Estimated by a model fitted to DFT

With ML-estimated r²SCAN+rVV10, we obtain for P-3m1 SiTe2(0001) on F-43m GaP(100) (remark: this method failed a lab check: work of separation) a work of separation of 0.34 J/m².